## Hf5Si3/Si(001) contact, with segregated P
ML-r²SCAN results
energy per unit interface area: 0.80 J/m^2

## YCaRh4Al2 (P4/mmm)
ML-r²SCAN results
ħω_p: 3.96 eV

## monoclinic AlO(NH2) (P2, no. 3)
ML-r²SCAN+rVV10 results
estimated E_gap: 4.51 eV

## orthorhombic RbMgCrF6 (Imma, no. 74)
ML-r²SCAN+U results
G-modulus: 35.7 GPa

## amorphous SiO2/HfO2 with an oxide layer of 75% Ce and 25% Ge
ML-r²SCAN results
remark: a learned potential made the glass; this method failed a lab check; the HfO2 is largely crystalline
shift in threshold voltage: -0.467 V

## orthorhombic Pb15PdZr16O48 (Imm2, no. 44)
ML-HSE06 results
E_f: -2.53 eV atom⁻¹

## monoclinic MgMnP2O7 (P21/c, no. 14), (010) surface plane
ML-r²SCAN+U+rVV10 results
E_surf: 0.94 J/m^2

## amorphous Al55Sb34Sc11 oxide
an ML model of a learned potential results
mass density (ρ): 3.84 g cm⁻³

## Pd(111)/single-layer antimonene contact
ML-r²SCAN+rVV10 with HSE06 band edges results
remark: this method failed a lab check
Schottky barrier to the conduction band: 1.01 eV

## amorphous B0.52Hf0.48O0.663N0.718
ML-r²SCAN with HSE06's shift results
remark: a learned potential made the glass; this method failed a lab check
estimated optical band gap (Tauc): 3.72 eV

## orthorhombic Ni3SiO5 (Pnma, no. 62), neutral silicon monovacancy (V_{Si}), Si-rich
ML-r²SCAN+U results
E_form: 11.97 eV

## tetragonal CeVO4 (cerium vanadate) (P42, no. 77), (210) surface plane, from the bulk band edges
ML-r²SCAN results
ionization potential (IP): 4.78 eV

## Sc3Cu9Si3Ni3Ge (P-3m1), (01-13) surface
ML-RPBE results
E_ads(S) from RPBE: -2.19 eV

## monoclinic Mn4CrFeO10 (C2/c, no. 15)
ML-r²SCAN+U results
m_h: 2.54 m0

## body-centered cubic molybdenum, dilute solid solution of zirconium
ML-r²SCAN results
enthalpy of solution from the pure element: -0.18 eV

## junction between InP and Al0.5Ga0.5As0.9375P0.0625, pseudomorphic on GaAs(001)
ML-HSE06 + SOC results
remark: this method failed a lab check
E_c(Al0.5Ga0.5As0.9375P0.0625) - E_c(InP): 0.53 eV

## amorphous Ta56B44
ML-r²SCAN results
remark: a learned potential made the glass
energy of formation: -0.35 eV atom⁻¹

## monoclinic CsErMo2O8 (P2/c, no. 13)
ML-r²SCAN and HSE06 results
static k value: 10.0

## Ba3Y4O9 (R-3)
ML-G0W0 with spin-orbit coupling results
estimated E_gap: 5.60 eV

## rhombohedral Al31TaO48 (R3, no. 146)
ML-r²SCAN results
remark: without LO-TO splitting
highest phonon wavenumber at q = 0 (without LO–TO splitting): 859 cm⁻¹

## orthorhombic NbRuNi (Pmma, no. 51), neutral niobium monovacancy (V_{Nb}), Nb-rich
ML-r²SCAN results
E_form: 3.05 eV

## amorphous 83.5Al2O3-16.5TiO2 (mol%)
ML-r²SCAN with HSE06's shift results
remark: a learned potential made the glass; this method failed a lab check
estimated optical band gap (Tauc): 4.31 eV

## tetragonal CoPt2Al (I4/mmm, no. 139)
ML-r²SCAN results
G-modulus: 93 GPa

## Zn2GaSbO6 (C2/m)
ML-HSE06 results
high-frequency dielectric constant: 3.80

## NiB on O-terminated diamond(001)
ML-r²SCAN with HSE06 band edges results
remark: this method failed a lab check
Schottky barrier to the conduction band: 3.11 eV

## Ba0.5Pb0.5Hf0.25Sn0.75O3/KTaO3 on PbHfO3(001)
an ML model of a dielectric-dependent hybrid + SOC results
remark: this method failed a lab check
E_c(KTaO3) - E_c(Ba0.5Pb0.5Hf0.25Sn0.75O3): -0.79 eV

## triclinic La4Zr3O12 (P1, no. 1)
ML-HSE06 results
estimated E_gap: 5.40 eV

## Na3Sc2CrO3F9 (R3)
ML-r²SCAN results
static k value: 7.7

## junction between Ga0.3125In0.6875As and AlSb0.75As0.25, pseudomorphic on In0.375Al0.625As(001)
ML-HSE06 + SOC results
remark: this method failed a lab check
E_c(AlAs0.25Sb0.75) - E_c(In0.6875Ga0.3125As): 0.89 eV

## BaCr4O7 (P63/m), neutral Cr vacancy, Cr-rich
ML-r²SCAN results
E_form: 5.30 eV

## tetragonal YTaO4 (yttrium tantalate) (I41/a, no. 88), tantalum monovacancy (V_{Ta})
ML-HSE06 results
remark: further charges may be stable
charge-state transition level (+1/0) referenced to the VBM: 1.70 eV

## Sr2CrO3Br (P4/nmm), O migration by the vacancy mechanism, charge: -2, path: the easiest
ML-HSE06 on a learned potential's paths results
migration barrier: 0.74 eV